Estimates for ideal, clean interfaces

the fcc Cu(111)/cubic LaSe(100) interface was studied in ML-predicted r2SCAN+rVV10, where its work of separation equals 1.69 J/m².
Within ML-predicted r2SCAN+rVV10, the cubic InP(100)/rhombohedral KErS$_{2}$(10$\bar{1}$4) interface is found to have a work of separation of 0.79 J/m².
Within ML-predicted r2SCAN+rVV10, Fd-3m YIr2(110) on Fd-3m Bi2Ru2O7(110) is found to have a work of separation of 3.59 J/m².
Within ML-predicted r2SCAN+rVV10, the hexagonal NbSi$_{2}$(10$\bar{1}$1)/CsCl-type NdHg(100) interface is found to have a work of separation of 3.13 J/m².
Within ML-predicted r2SCAN+rVV10, the tetragonal Hf$_{2}$Si(001)/bcc Mo(100) interface is found to have a work of separation of 5.52 J/m².
Within ML-predicted r2SCAN+rVV10, the fcc Rh(100)/orthorhombic PdGe(111) interface is found to have a work of separation of 4.1 J/m².
Within ML-predicted r2SCAN+rVV10, the fcc Al(100)/SiO$_{2}$(100) [I$\bar{4}$2d] interface (remark: this method failed a lab check: work of separation) is found to have a work of separation of 1.86 J/m².
Cd(0001)/TiC(001) was studied in ML-predicted r2SCAN+rVV10 (remark: this method has passed no lab check, and failed one on pairs that react), where its work of separation equals 1.27 J/m².
Within ML-predicted r2SCAN+rVV10, Fm-3m Rh2P(111) on Fdd2 Y3Ge5(010) is found to have a work of separation of 2.32 J/m².
Within ML-predicted r2SCAN+rVV10, Pm-3m TmTl(100) on R-3c Al2O3(11-23) (remark: this method failed a lab check: work of separation) is found to have a work of separation of 2.61 J/m².
Fm-3m TbAs(100) on Pm-3m Ni3Si(110) was studied in ML-predicted r2SCAN+rVV10, where its work of separation equals 2.7 J/m².
the orthorhombic Ni$_{3}$B(010)/orthorhombic Al$_{4}$CO$_{4}$(110) interface was studied in ML-predicted r2SCAN+rVV10 (remark: this method failed a lab check: work of separation), where its work of separation equals 1.47 J/m².
the fcc Au(100)/chalcopyrite CuInTe$_{2}$(103) interface was studied in ML-predicted r2SCAN+rVV10 (remark: this method failed a lab check: work of separation), where its work of separation equals 1.35 J/m².
the rhombohedral InF$_{3}$(0001)/rhombohedral ZnGeO$_{3}$(0001) interface was studied in ML-predicted r2SCAN+rVV10, where its work of separation equals 0.79 J/m².
P4/nmm LaCuOSe(101) on P63/mmc CaIn2P2(10-12) was studied in ML-predicted r2SCAN+rVV10, where its work of separation equals 1.45 J/m².
the rhombohedral IrF$_{3}$(10$\bar{1}$4)/tetragonal AlInP$_{2}$(100) [zincblende (110)] interface was studied in ML-predicted r2SCAN+rVV10, where its work of separation equals 2.91 J/m².